Q: What does ML-r2SCAN meta-GGA give for neutral V_Al in PbAl2O4 (lead aluminum oxide) [No. 141] (μ_Al at the Al-rich limit)?
A: The defect formation enthalpy ΔHf is 11.54 eV.